Calculated results with some random noise added

monoclinic ZrO2, C on O's site next to Ca on Zr's site by approximate HSE06 -> complex binding energy for total charge -2 0.74 eV
alpha-quartz SiO2, vacancy of Si next to interstitial H by approximate HSE06 (remark: v_Si–H_i(-1) may not be converged; the host may rearrange around v_Si(-2)) -> binding energy associated with v_Si(-2) + H_i(+1) → v_Si–H_i(-1) 4.32 eV